Machine-learning estimates, not calculations

With ML-r2SCAN+rVV10, we obtain for the cubic AuZn (111)/hexagonal K3Bi (0001) interface (remark: this method failed a lab check: work of separation) a work of interfacial separation of 1.05 J m-2. Calculations on the cubic Co2FeAl (100)/hexagonal NbB2 (11-20) interface with ML-r2SCAN+rVV10 yield a work of interfacial separation of 4.6 J m-2. With ML-r2SCAN+rVV10, we obtain for the orthorhombic Mg2PN3 (100)/cubic GaN (100) interface a work of interfacial separation of 1.78 J m-2. With ML-r2SCAN+rVV10, we obtain for CuAu(101) on HfO2(210) (polar orthorhombic hafnia structure) (remark: this method failed a lab check: a work of adhesion's change between two substrates) a work of separation (WoS) of 1.03 J m-2.